Surrogate-model predictions

According to ML-r2SCAN+rVV10, LaNi₂(111) with a Ti₆O(0001) overlayer has a work of separation (WoS) of 3 J/m².

At the ML-r2SCAN+rVV10 level, ScB₁₂(111) with an ErMg(111) overlayer shows a work of separation (WoS) of 4.8 J/m².